Estimates, from a fitted model

Columns: ML-estimated Young's modulus [GPa]; ML-estimated Debye temperature [K]; ML-estimated thermal conductivity κ [W/mK]
Cr2NbTaS8 84 300 3.82
Bi₂N₃ 94 230 6.1
W₀.₃Ru₀.₇Mo₃Se₈ 79 240 9.0
Ti0.84V0.16C 467 910 30.9
Bi₀.₂Sb₁.₈Se₃ 38.2 180 0.72
Ti0.05V0.95C 444 920 30.9
VPd₀.₀₅Pt₂.₉₅ 302 320 27.5
CuBr₂O₆ 38.6 240 2.11
ZrC₄H₄N 41.0 360 3.82
Fe₀.₂₉Ni₀.₇₁ 213 460 134
Hf₀.₁Rh₀.₉ 336 410 60
BeCo18P23 258 570 7.7
YPt4N4 196 320 17.1
TiLi₂Ge₃O₉ 131 530 2.99
Ti₆MgSiC₄ 296 740 24.9
CoZn 161 400 43.7
Mo₅Al₃ 284 490 18.6
Ag₂O₀.₉₇Se₀.₀₃ 22.6 140 1.91
Li0.8Y0.2 13.3 240 29.0
Fe3.26Ge0.74N0.86 182 380 6.8
SnCr₂C 164 370 15.6
Al₃PrC₃ 265 650 8.4
Er₇C₂Cl₁₂W 52 210 1.31
V₄Ti₆O₇N₃ 278 610 6.0
HfIr1.9Ru0.1Si2 240 310 12.7
InPt 137 230 43.6
TaPCr2O8 221 560 4.44
GeTiSe₃ 48.7 220 1.53
MoPCr 320 490 9.3
InW 201 290 20.8
Er3NbS7 (space group Fm-3m) 100 290 0.87
Mn6Cu16Ge7 145 350 17.1